rhombohedral ordered MgSe0.75S0.25 (R3m) by ML-HSE -> optical dielectric constant 4.09
cubic As1 Cu1 Pd2 (Fm-3m) by ML-r²SCAN -> rigidity modulus 20.2 GPa
tetragonal In2 Nb3 (P4/mbm), Nb interstitial migration, path: the easiest by ML-r2SCAN on a learned potential's paths -> diffusion energy barrier 0.35 eV
amorphous Zn42Al27Nb23Sn8 oxide by ML-r2SCAN+rVV10 (remark: a learned potential made the glass) -> energy of formation from the elements -2.43 eV/atom
amorphous SiO2/HfO2 stack with an oxide layer whose cations are 75% sodium and 25% bismuth by ML-r²SCAN (remark: a learned potential made the glass; this method failed a lab check; the HfO2 is largely crystalline) -> Vth change -1.460 V
tetragonal Hf6 K4 Pt7 Sn2(2 1 1) slab (I4/mcm) by ML-r²SCAN -> NH3 adsorption energy using the regularized-restored SCAN (r²SCAN) functional -1.12 eV
single-layer PbI2 supported on Pt(110) by ML-r2SCAN+rVV10 -> unrelaxed work of separation W_sep 1.36 J/m2
monoclinic Ba3 H2 Si4 (C2/c) by ML-r²SCAN -> conduction-band effective mass 0.67 m0
rhombohedral Fe3 Mo1 Ti2 (R-3m) by ML-r²SCAN -> ΔH_f -0.07 eV/atom
tetragonal Ga2 N1 P1(1 0 1) slab (I-42d) by ML-r²SCAN -> ionisation energy 5.41 eV
orthorhombic Ca2 Ce1 O4 (Pbam) by ML-r²SCAN -> ΔH_f -3.40 eV/atom
amorphous SiO2/HfO2 with an oxide layer of 50% P and 50% Y by ML-r²SCAN (remark: a learned potential made the glass; this method failed a lab check; the HfO2 is largely crystalline) -> Vth change -0.332 V